Compound & Space group & Functional & Spin-splitting coefficient α$_{CB}$ [eV Å] \\
\hline
K$_2$Pt(OH)$_6$ & C2/m, No. 12 & ML-r2SCAN + spin-orbit coupling & 0.0000 \\